SnS2 [Fd-3m], interstitial H by an ML model of the study of a defect (r2SCAN, against HSE06's band edges) (remark: further charges may be stable) -> E_form (mid-gap Fermi level, growth conditions favoring the defect) 0.44 eV
La2Zr2O7 [C2/m], Al on Zr's site, in the growth that favours it most by ML-r2SCAN with HSE06 band edges (remark: further charges may be stable) -> defect formation energy at mid-gap 0.64 eV
Mg7Cd22Se28S [No. 36], Se monovacancy, in the growth that favours it most by ML-r2SCAN+rVV10 with HSE06 band edges (remark: further charges may be stable) -> defect formation energy at mid-gap 1.43 eV
Ra6TiSn2O12 [No. 14], O self-interstitial, in the growth that favours it most by ML-r2SCAN with HSE06 band edges (remark: further charges may be stable) -> defect formation energy at mid-gap 1.31 eV
CaRuSb2Te6 [P-1], O on Sb's site, in the growth that favours it most by ML-r2SCAN with HSE06 band edges (remark: further charges may be stable) -> defect formation energy at mid-gap 2.11 eV
KB5S [No. 144], H interstitial by an ML model of the study of a defect (r2SCAN+rVV10, against HSE06's band edges) (remark: further charges may be stable) -> E_form (mid-gap Fermi level, growth conditions favoring the defect) 1.78 eV
ScInAg21B7S24 [Cm], S vacancy, in the growth that favours it most by ML-r2SCAN+rVV10 with HSE06 band edges (remark: further charges may be stable) -> defect formation energy at mid-gap 1.44 eV
DyTmAl2O6 [No. 2], O self-interstitial, in the growth that favours it most by ML-r2SCAN with HSE06 band edges (remark: further charges may be stable) -> defect formation energy at mid-gap 2.47 eV
Zn3BeS4 [No. 121], Be-site Li, in the growth that favours it most by ML-r2SCAN with HSE06 band edges (remark: further charges may be stable) -> defect formation energy at mid-gap -0.26 eV
Mn2SnS4 [No. 65], Sn self-interstitial, in the growth that favours it most by ML-r2SCAN with HSE06 band edges (remark: further charges may be stable) -> defect formation energy at mid-gap 1.38 eV
As2Te3 [No. 166], H interstitial by an ML model of the study of a defect (r2SCAN+rVV10, against HSE06's band edges) (remark: further charges may be stable) -> E_form (mid-gap Fermi level, growth conditions favoring the defect) 1.48 eV
ZnAlAsSe [No. 160], Al-site vanadium by an ML model of the study of a defect (r2SCAN, against HSE06's band edges) (remark: further charges may be stable) -> E_form (mid-gap Fermi level, growth conditions favoring the defect) 1.31 eV
RaSrZn2O2Se2 [No. 156], Se monovacancy, in the growth that favours it most by ML-r2SCAN with HSE06 band edges (remark: further charges may be stable) -> defect formation energy at mid-gap 1.38 eV
Sc2Cr3O12 [No. 60], O monovacancy, in the growth that favours it most by ML-r2SCAN with HSE06 band edges (remark: further charges may be stable) -> defect formation energy at mid-gap 0.70 eV
BaSr3Ti4O12 [No. 123], Mg interstitial by an ML model of the study of a defect (r2SCAN, against HSE06's band edges) (remark: further charges may be stable) -> E_form (mid-gap Fermi level, growth conditions favoring the defect) 0.17 eV
LiAsTeO6 [P312], As on Li's site, in the growth that favours it most by ML-r2SCAN with HSE06 band edges (remark: further charges may be stable) -> defect formation energy at mid-gap 2.03 eV
BaZn2Si2O7 [No. 63], Ba-site Hf, in the growth that favours it most by ML-r2SCAN with HSE06 band edges (remark: further charges may be stable) -> defect formation energy at mid-gap 2.20 eV
KSmGeSe4 [No. 4], Se self-interstitial, in the growth that favours it most by ML-r2SCAN with HSE06 band edges (remark: further charges may be stable) -> defect formation energy at mid-gap 0.95 eV
Bi2S3 [No. 62], Bi-site Be, in the growth that favours it most by ML-r2SCAN+rVV10 with HSE06 band edges (remark: further charges may be stable) -> defect formation energy at mid-gap 1.18 eV
RbPt2S3 [No. 166], S-site O, in the growth that favours it most by ML-r2SCAN with HSE06 band edges (remark: further charges may be stable) -> defect formation energy at mid-gap 1.46 eV
SnSe [Pnma], Sb on Sn's site, in the growth that favours it most by ML-r2SCAN+rVV10 with HSE06 band edges (remark: further charges may be stable) -> defect formation energy at mid-gap 0.29 eV
BiRhS [No. 198], S-site N, in the growth that favours it most by ML-r2SCAN with HSE06 band edges (remark: further charges may be stable) -> defect formation energy at mid-gap 3.54 eV
Ca2SiO4 [No. 139], Cu interstitial by an ML model of the study of a defect (r2SCAN, against HSE06's band edges) (remark: further charges may be stable) -> E_form (mid-gap Fermi level, growth conditions favoring the defect) 5.25 eV
CdZn2Se3 [Cc], In on Se's site by an ML model of the study of a defect (r2SCAN+rVV10, against HSE06's band edges, with one trapped carrier's self-interaction removed) (remark: further charges may be stable) -> E_form (mid-gap Fermi level, growth conditions favoring the defect) 2.35 eV